## TaNb2W2 in I4/mmm
ML-hybrid DFT (HSE06) results
predicted band gap: 0.00 eV

## CuO2 in P-3m1
ML-r²SCAN+rVV10, from the Fermi surface results
mean plasma frequency: 3.84 eV